Q: What does ML-r2SCAN give for intermetallic La2RhZn2 (C2/m)?
A: The maximum Drude plasma frequency is 3.40 eV.

Task: estimate the ML-r2SCAN result for intermetallic Rh6InAl (P4/mmm).
Answer: maximum Drude plasma frequency 5.23 eV

Q: What does ML-r2SCAN give for Al2In2Si2SnSb (P-1)?
A: The maximum Drude plasma frequency is 5.08 eV.

Task: estimate the ML-r2SCAN result for intermetallic Sc2Mg3Al (P63/mmc).
Answer: maximum Drude plasma frequency 3.86 eV

Task: estimate the ML-r2SCAN result for BaCa2Ag2In2 (R-3m).
Answer: maximum Drude plasma frequency 3.25 eV

Q: What does ML-r2SCAN give for intermetallic PdIn8Sn2 (C2/m)?
A: The maximum Drude plasma frequency is 6.24 eV.

Task: estimate the ML-r2SCAN result for intermetallic Sc5Ga (P4/mmm).
Answer: maximum Drude plasma frequency 3.03 eV

Task: estimate the ML-r2SCAN result for Ca2Hf3Ti7N8 (calcium hafnium titanium nitride) (Pmmm).
Answer: maximum Drude plasma frequency 3.52 eV

Q: What does ML-r2SCAN give for Nb6As9Ru6PtAu (P4mm)?
A: The maximum Drude plasma frequency is 3.08 eV.

Q: What does ML-r2SCAN give for LaCu4O8 (R-3m)?
A: The maximum Drude plasma frequency is 1.39 eV.

Task: estimate the ML-r2SCAN result for CaPt4B (calcium platinum boride) (Pmmm).
Answer: maximum Drude plasma frequency 5.48 eV

Task: estimate the ML-r2SCAN result for intermetallic Ca3MnCu6 (P-3m1).
Answer: maximum Drude plasma frequency 3.85 eV

Q: What does ML-r2SCAN give for AlCr4Ga2B2 (aluminum chromium gallium boride) (Cm)?
A: The maximum Drude plasma frequency is 2.07 eV.

Task: estimate the ML-r2SCAN result for intermetallic Sc6Ru2Sn (Immm).
Answer: maximum Drude plasma frequency 1.67 eV

Q: What does ML-r2SCAN give for intermetallic Ho3La (P4/nmm)?
A: The maximum Drude plasma frequency is 3.62 eV.

Task: estimate the ML-r2SCAN result for intermetallic Sr3PtAg (Cmmm).
Answer: maximum Drude plasma frequency 3.11 eV